Machine-learning estimates, not calculations

## Sn(101) [I41/amd] grown on SrGa4(101) [I4/mmm]
estimated r2SCAN+rVV10 results
work of separation: 1.2 J/m²

## Cr3Si(100) [Pm-3n] grown on Ca4Sb2O(001) [I4/mmm]
estimated r2SCAN+rVV10 results
remark: this method failed a lab check: work of separation
work of separation: 1.9 J/m²

## Si3Ge(110) [P-4m2] [diamond structure (100)] grown on MgSc2S4(100) [Fd-3m]
estimated r2SCAN+rVV10 results
work of separation: 1.5 J/m²

## Ti2O3(11-20) [R-3c] grown on HfSiO4(110) [I41/amd]
estimated r2SCAN+rVV10 results
remark: this method failed a lab check: work of separation
work of separation: 1.8 J/m²